1. ThCu49Mo7Pb3 (P-3m1): ML-r2SCAN (remark: without LO-TO splitting) highest phonon wavenumber at q = 0 (without LO–TO splitting) 297 cm-1
2. LiAgZrF6 (P-31c): ML-r2SCAN (remark: without LO-TO splitting) highest phonon wavenumber at q = 0 (without LO–TO splitting) 574 cm-1
3. Mg3ReH7 (P63/mmc): ML-r2SCAN (remark: without LO-TO splitting) highest phonon wavenumber at q = 0 (without LO–TO splitting) 1954 cm-1
4. Gd4Al4O11 (P1): ML-r2SCAN (remark: without LO-TO splitting) highest phonon wavenumber at q = 0 (without LO–TO splitting) 747 cm-1
5. Al3Zn3GaSnSe10 (Pmn21): ML-r2SCAN (remark: without LO-TO splitting) highest phonon wavenumber at q = 0 (without LO–TO splitting) 400 cm-1
6. Y2Sc4Cu3Au8 (Fd-3m): ML-r2SCAN (remark: without LO-TO splitting) highest phonon wavenumber at q = 0 (without LO–TO splitting) 221 cm-1
7. K2NpO4 (I4/mmm): ML-r2SCAN+U (remark: without LO-TO splitting) highest phonon wavenumber at q = 0 (without LO–TO splitting) 661 cm-1
8. BeZn7Se8 (F-43m): ML-r2SCAN (remark: without LO-TO splitting) highest phonon wavenumber at q = 0 (without LO–TO splitting) 434 cm-1
9. K4NaGaV4O14 (P-4): ML-r2SCAN+U (remark: without LO-TO splitting) highest phonon wavenumber at q = 0 (without LO–TO splitting) 978 cm-1
10. Ba2InReO6 (P42/nmc): ML-r2SCAN (remark: without LO-TO splitting) highest phonon wavenumber at q = 0 (without LO–TO splitting) 785 cm-1
11. Sc2TiS5 (I-43m): ML-r2SCANh (remark: without LO-TO splitting) highest phonon wavenumber at q = 0 (without LO–TO splitting) 376 cm-1
12. NaSrGaO3 (Pna21): ML-r2SCAN (remark: without LO-TO splitting) highest phonon wavenumber at q = 0 (without LO–TO splitting) 713 cm-1
13. C17H12N2O3 (Cc): ML-r2SCAN+rVV10 (remark: without LO-TO splitting) highest phonon wavenumber at q = 0 (without LO–TO splitting) 3202 cm-1
14. Nb2P4O15 (P-1): ML-r2SCAN (remark: without LO-TO splitting) highest phonon wavenumber at q = 0 (without LO–TO splitting) 1306 cm-1
15. Zn14InGa3O20 (Cmc21): ML-r2SCAN (remark: without LO-TO splitting) highest phonon wavenumber at q = 0 (without LO–TO splitting) 647 cm-1
16. Ba2LuCuO4 (P4/mmm): ML-r2SCAN (remark: without LO-TO splitting) highest phonon wavenumber at q = 0 (without LO–TO splitting) 692 cm-1
17. K3CrF7 (Cm): ML-r2SCAN+U (remark: without LO-TO splitting) highest phonon wavenumber at q = 0 (without LO–TO splitting) 606 cm-1
18. KCrOsO6 (P312): ML-r2SCAN (remark: without LO-TO splitting) highest phonon wavenumber at q = 0 (without LO–TO splitting) 730 cm-1
19. Ti2Ta3O8 (C2/c): ML-PBEsol+U (remark: without LO-TO splitting) highest phonon wavenumber at q = 0 (without LO–TO splitting) 708 cm-1
20. LiPd2O4 (I41/amd): ML-r2SCAN (remark: without LO-TO splitting) highest phonon wavenumber at q = 0 (without LO–TO splitting) 615 cm-1
21. Mg3PdIn2 (Pm): ML-r2SCAN (remark: without LO-TO splitting) highest phonon wavenumber at q = 0 (without LO–TO splitting) 255 cm-1
22. La2Sc2AlGa3O12 (I-42d): ML-r2SCAN (remark: without LO-TO splitting) highest phonon wavenumber at q = 0 (without LO–TO splitting) 778 cm-1
23. Si4Ag3CF15 (Pbca): ML-r2SCAN (remark: without LO-TO splitting) highest phonon wavenumber at q = 0 (without LO–TO splitting) 1103 cm-1
24. Ni5Al2O8 (C2/m): ML-r2SCAN+U (remark: without LO-TO splitting) highest phonon wavenumber at q = 0 (without LO–TO splitting) 679 cm-1